Machine-learning estimates, not calculations

Compound & Functional & Remark & Work of separation [J/m²] \\
\hline
CuZn (110) coating on LiGaO2 (100) (β-NaFeO2 structure) & surrogate r²SCAN+rVV10 & this method failed a lab check: a work of adhesion's change between two substrates & 1.6 \\
film of B2 YAg (100) on cubic Fe (110) & surrogate r²SCAN+rVV10 & - & 3.6 \\
film of Heusler Co2FeSi (111) on anti-Ruddlesden–Popper Ca4Bi2O (001) & surrogate r²SCAN+rVV10 & this method failed a lab check: work of separation & 1.8 \\
P4/mmm CuAu(001) on P-3m1 Mg3Sb2(10-11) & surrogate r²SCAN+rVV10 & this method failed a lab check: work of separation & 2 \\
film of bcc Cs (110) on wolframite InNbO4 (010) & surrogate r²SCAN+rVV10 & this method failed a lab check: work of separation & 1.1 \\
film of cubic MgPd (110) on cubic HfRu (100) & surrogate r²SCAN+rVV10 & - & 3.3 \\
P21/m HfS3(001) on P42/nmc HfO2(001) & surrogate r²SCAN+rVV10 & - & 0.4 \\
film of monoclinic MgV2O6 (001) on monoclinic HfO2 (10-1) & surrogate r²SCAN+rVV10 & - & 1.8 \\
I4/mcm Mo5Si3(101) on P-3m1 Ta2C(0001) & surrogate r²SCAN+rVV10 & - & 5 \\
film of cubic VN (100) on cubic HoTl (100) & surrogate r²SCAN+rVV10 & - & 2.6 \\
film of tetragonal TiAl3 (112) on columbite CaNb2O6 (010) & surrogate r²SCAN+rVV10 & this method failed a lab check: work of separation & 1.6 \\
film of tetragonal WSi2 (110) on orthorhombic PtGe2 (010) & surrogate r²SCAN+rVV10 & - & 2.3 \\